TiSi2(001) [Cmcm]/SrY2O4(101) Schottky contact, fit 3 / ML-r2SCAN+rVV10 with HSE06 band edges (remark: this method failed a lab check) / electron barrier: 1.57 eV